Ca₂Zn₃Al [P6₃/mmc] was studied in ML-DFT-r2SCAN, where its formation energy equals -0.3 eV/atom.

Sr₄Sb₄O₁₁ [Pm] was studied in ML-DFT-r2SCAN, where its electron effective mass equals 0.7 m_e.

Within ML-r²SCAN+rVV10, amorphous tantalum tungsten oxide (Ta₀.₇₁W₀.₂₉O₂.₆₄₅) (remark: a learned potential made the glass) is found to have a density of 6.7 g/cm³.

Within ML-r²SCAN on a learned potential's paths, vacancy-mediated oxygen self-diffusion in orthorhombic Ba₂DyCu₃O₇ (path: the easiest) is found to have a migration barrier of 0.6 eV.

Within an ML model of a learned potential, amorphous Te-Ge-Si (21 at.% Ge and 7 at.% Si, balance Te) is found to have a density of 5.1 g/cm³.

Within ML-HSE06 + spin-orbit coupling, the ZnSeTe (Te content 6.25%)/SiGe (Ge content 90.625%) heterojunction on Si₀.₅Ge₀.₅(001) (remark: this method failed a lab check) is found to have an electron barrier from the first layer into the second of 0.0 eV.

Within ML-r²SCAN with HSE06 band edges, BeCu deposited on Si(111), with P segregation (remark: this method failed a lab check) is found to have an electron barrier of 0.4 eV.

amorphous tin aluminum silicon oxide (Sn₀.₅₄Al₀.₂₄Si₀.₂₂O₁.₈₈) was studied in ML-r²SCAN+rVV10 (remark: a learned potential made the glass), where its Young's modulus equals 115 GPa.